interface between Ta2Ni and c-BN (110)
functional: ML-DFT-r2SCAN
interface energy per unit area: 3.65 J/m²

interface between RhPb and ZnO (10-10)
functional: ML-DFT-r2SCAN
interface energy per unit area: 0.99 J/m²

interface between Al and InGaAs2 (001)
functional: ML-DFT-r2SCAN
interface energy per unit area: 0.58 J/m²

interface between WP2 and AlGaSb2 (001)
functional: ML-DFT-r2SCAN
interface energy per unit area: 1.35 J/m²

Zr2Cu on Ge(111)
functional: ML-DFT-r2SCAN
interface energy per unit area: -1.15 J/m²

interface between YGe and AlGaSb2 (001)
functional: ML-DFT-r2SCAN
interface energy per unit area: 0.08 J/m²

IrTe2 on Si(001), with segregated S
functional: ML-DFT-r2SCAN
interface energy per unit area: 0.45 J/m²

interface between HfGa3 and InGaAs2 (110)
functional: ML-DFT-r2SCAN
interface energy per unit area: 0.90 J/m²

Rh on AlP(110)
functional: ML-DFT-r2SCAN
interface energy per unit area: -0.82 J/m²

ErGa2 on Si(111), with segregated In
functional: ML-DFT-r2SCAN
interface energy per unit area: 0.68 J/m²

CaGe2 on AlSb(001)
functional: ML-DFT-r2SCAN
interface energy per unit area: -0.16 J/m²

TiC on CdS(10-10)
functional: ML-DFT-r2SCAN
interface energy per unit area: 0.15 J/m²

interface between HfNi2Ga and GaN (000-1)
functional: ML-DFT-r2SCAN
interface energy per unit area: 0.65 J/m²

interface between CrB and InP (001)
functional: ML-DFT-r2SCAN
interface energy per unit area: 1.72 J/m²

YSe on GaP(001)
functional: ML-DFT-r2SCAN
interface energy per unit area: 0.05 J/m²

Y2In on Si(110), with segregated Zr
functional: ML-DFT-r2SCAN
interface energy per unit area: -0.49 J/m²

interface between WIr and F-terminated diamond (110)
functional: ML-DFT-r2SCAN
interface energy per unit area: -1.78 J/m²

interface between ErAu2 and Ge (111)
functional: ML-DFT-r2SCAN
interface energy per unit area: 0.51 J/m²

interface between Nb5Sb4 and GaSb (110)
functional: ML-DFT-r2SCAN
interface energy per unit area: 0.90 J/m²

interface between Zn and β-Ga2O3 (100)
functional: ML-DFT-r2SCAN
interface energy per unit area: 0.92 J/m²

PtSn2 on CdS(10-10)
functional: ML-DFT-r2SCAN
interface energy per unit area: 0.72 J/m²

interface between YAg and InAlP2 (001)
functional: ML-DFT-r2SCAN
interface energy per unit area: -1.43 J/m²

interface between ScNiSi and BeTe (110)
functional: ML-DFT-r2SCAN
interface energy per unit area: 0.32 J/m²

interface between LaIr5 and ZnO (0001)
functional: ML-DFT-r2SCAN
interface energy per unit area: -1.93 J/m²